Q: What does ML-DFT-r2SCAN give for Rb₅La₄Sc₆Os₅O₁₀ [P3̄m1, no. 164]?
A: The formation energy per atom is -2.1 eV/atom.

Task: estimate the ML-r²SCAN+rVV10 result for the Fe (110)/TaN-terminated Ta₂N (112̄1) interface (remark: this method failed a lab check).
Answer: work of separation 4.3 J m⁻²

Q: What does an ML model of the study of adsorption in HSE06 (starting from r²SCAN's structures) give for the (110) Fe₇Pd₆Ge₃ surface [P4/mmm, no. 123]?
A: The ΔE_ads(CO) at the HSE06 level is -1.5 eV.

Task: estimate the ML-r²SCAN+rVV10 with HSE06 band edges result for the Sb (0001)/Ca-terminated CaTiO₃ (010) interface.
Answer: n-type barrier height 2.4 eV

Task: estimate the ML-r²SCAN+rVV10 result for the (013) Ca₂TiO₄ surface [Fddd, no. 70].
Answer: ionization potential (IP) 5.9 eV

Q: What does ML-r²SCAN+rVV10 give for Ag5CuS3 [C2/m]?
A: The bulk modulus B_0 is 57 GPa.

Task: estimate the ML-r²SCAN with hybrid band edges result for a Ge channel with an amorphous Ta₀.₇Si₀.₃Te₂.₃₅ dielectric (remark: a learned potential made the glass; this method failed a lab check).
Answer: electron tunneling barrier 1.4 eV

Task: estimate the ML-DFT-r2SCAN result for Zn₄InSe₅ [R3m, no. 160].
Answer: resistivity ρ at 300 K 65 μΩ·cm